Output of a DFT surrogate (not calculations).

ML-r2SCAN+D3 run on amorphous Se25As10Sb12Te53 (remark: a learned potential made the glass) finished: ΔE_form = 0.04 eV atom⁻¹
ML-PBEsol run on ZnGa6Ag2Bi8Pd9Au4 [P4/mmm] finished: formation energy per atom = -0.25 eV atom⁻¹
ML-r2SCAN+rVV10 with HSE06 band edges run on film of hexagonal Nb3S4 (10-10) on rhombohedral RbNdO2 (0001) (remark: this method failed a lab check; 4f levels left out) finished: n-type Schottky barrier = 3.86 eV
ML-HSE06 run on Ca3La2Po4At4 [P2/c, No. 13] finished: estimated bandgap energy = 2.03 eV
ML-r2SCAN with HSE06 band edges run on ordered In0.5Ga0.5F3 [R-3, No. 148], point defect Va_F (remark: further charges may be stable) finished: (0/+1) level relative to the valence band maximum = 5.52 eV
ML-HSE06 with spin–orbit coupling run on interface of InAs with In0.5Al0.375Ga0.125As, coherently strained to (001)-oriented InAs (remark: this method failed a lab check) finished: conduction band discontinuity ΔEc (positive if higher in In0.5Al0.375Ga0.125As) = 0.46 eV
ML-r2SCAN run on Ba2Sr12Ca10Ni4Mo [P1, No. 1], (010) surface plane finished: electron work function = 2.51 eV
ML-r2SCAN run on Al0.44Ti0.22Si0.21La0.13Ox glass (remark: a learned potential made the glass) finished: estimated band gap including tail states = 3.31 eV
ML-r2SCAN run on Sn [I4_1/amd, No. 141], single yttrium impurity atom finished: impurity solution energy relative to its pure element = -1.18 eV
ML-r2SCAN run on ordered Rb0.5K0.5InO [Cm, No. 8], Rb_In + In_Rb antisite pair, charge: 0 finished: close anti-site pair energy = 1.16 eV
ML-GW (G0W0 from HSE06) run on B2Se3 [R-3m, No. 166] finished: estimated bandgap energy = 0.85 eV
ML-r2SCAN+rVV10 run on ZnHf4S8 [P3m1, No. 156] finished: estimated bandgap energy = 0.00 eV